These calculated values have been blurred a little, so none is exact

## m-HfO2, lanthanum–tin complex (La_{Hf}–Sn_{Hf})
approximate HSE06 results
remark: the host may rearrange around La_Hf–Sn_Hf(+1); the host may rearrange around La_Hf(+1)
binding energy of the complex for La_{Hf}^+ + Sn_{Hf}^0 → (La_{Hf}-Sn_{Hf})^+ (energy released on pairing): 0.45 eV